{"formula": "amorphous S oxynitride with 24% N", "xc": "an ML model of a learned potential", "density ρ [g/cm³]": 3.0}
{"formula": "Ti3Ag/a-Al2O3, interfacial oxygen 7 nm⁻²", "xc": "ML-r2SCAN", "remark": "a learned potential made the glass; this method failed a lab check", "effective gate work function φm,eff [eV]": 3.8}
{"formula": "Ag3Pd7(10-1) slab", "sg": "C2/m", "xc": "ML-RPBE", "RPBE-calculated hydrogen adsorption energy ΔE_H* [eV]": -0.4}
{"formula": "ZnCdSi2P4", "sg": "I-4", "xc": "ML-r²SCANh", "high-frequency dielectric constant": 9}
{"formula": "Mo2TeS2", "sg": "P21/m", "xc": "ML-r2SCAN", "formation enthalpy [eV per atom]": -0.6}
{"formula": "6H SiC(10-10) on Fm-3m CsF(100)", "xc": "ML-r²SCAN+rVV10 with HSE06 band edges", "valence band offset Ev(SiC) − Ev(CsF) [eV]": 2.7}
{"formula": "amorphous Zr59Ti30Nb11 oxide", "xc": "ML-r²SCAN with HSE06's shift", "remark": "a learned potential made the glass; this method failed a lab check", "estimated Tauc gap [eV]": 4.3}
{"formula": "Lu4SrO6(001) slab", "sg": "P4/mmm", "xc": "an ML model of the study of adsorption in HSE06+D4 (starting from r²SCAN's structures)", "ΔE_H* (HSE06+D4) [eV]": -0.9}